Estimates for ideal, clean interfaces

## P63/mcm Nb5N6(10-10) on Pbca HfO2(001)
ML-r2SCAN+rVV10 results
remark: this method failed a lab check: work of separation
work per unit area to separate the interface into two free surfaces: 3.6 J/m^2

## cubic Rh(111) deposited on cubic PtSn2(111)
ML-r2SCAN+rVV10 results
work per unit area to separate the interface into two free surfaces: 2.7 J/m^2

## tetragonal Nb3B2(100) deposited on hexagonal Mg(0001)
ML-r2SCAN+rVV10 results
work per unit area to separate the interface into two free surfaces: 2.4 J/m^2

## tetragonal HgCdTe2(100) [zincblende (110)] deposited on cubic IrSb3(110)
ML-r2SCAN+rVV10 results
work per unit area to separate the interface into two free surfaces: 1 J/m^2